Pt<sub>5</sub>InP (P4/mmm)
functional: ML-r2SCAN
bulk resistivity at room temperature: 17 μΩ·cm

amorphous Ti82W10In8 oxide
functional: ML-r²SCAN+rVV10
remark: a learned potential made the glass
modulus of elasticity in tension: 108 GPa